Crystal & Symmetry & Theory & Remark & Result \\
\hline
MgGeSbP & C2 & ML-r2SCAN & - & optical dielectric constant calculated with r2SCAN 11.1 \\
BaGe$_{0.75}$Hf$_{0.25}$O$_{3}$/PbSnO$_{3}$ heterojunction, (001) orientation, at the in-plane lattice constant of BaHf$_{0.25}$Ge$_{0.75}$O$_{3}$ & - & an ML model of a dielectric-dependent hybrid + spin-orbit coupling & this method failed a lab check & conduction band step from BaHf$_{0.25}$Ge$_{0.75}$O$_{3}$ to PbSnO$_{3}$ 0.10 eV \\